Surrogate-model predictions for known or invented materials (not first-principles results):

We ran ML-r2SCAN+D4 on monoclinic BiAsO3 (P2_1/c, monoclinic) and found that its static permittivity is 18.6.
We ran ML-r2SCAN and HSE06 on Na3Ta2FeCo5O16 (C2/c) and found that its static permittivity is 12.2.